Output of a DFT surrogate for real and hypothetical materials (not simulated directly)

ML-r2SCAN meta-GGA predicts that ScZnPO4 (space group P21) (remark: without LO-TO splitting) has a highest phonon wavenumber at q = 0 (without LO–TO splitting) of 1019 1/cm.

ML-r2SCAN meta-GGA gives the (001) surface plane of LaCd (space group Pmma) a surface energy per unit area of 0.80 J m⁻².